Machine-learning estimates, not calculations

ML-estimated r2SCAN+rVV10 predicts that R-3m Cs2O(0001) on F-43m AlAs(111)B has a work per unit area to separate the interface into two free surfaces of 0.54 J/m².

ML-estimated r2SCAN+rVV10 predicts that an orthorhombic Cd$_2$GeAs$_4$(001)/cubic CaO(100) junction has a work per unit area to separate the interface into two free surfaces of 0.41 J/m².

ML-estimated r2SCAN+rVV10 predicts that a γ-Bi$_2$MoO$_6$(100)/chalcopyrite CaGeN$_2$(101) junction has a work per unit area to separate the interface into two free surfaces of 2.09 J/m².

ML-estimated r2SCAN+rVV10 predicts that a bcc W(110)/orthorhombic GeSe(001) junction (remark: this method failed a lab check: work of separation) has a work per unit area to separate the interface into two free surfaces of 2.43 J/m².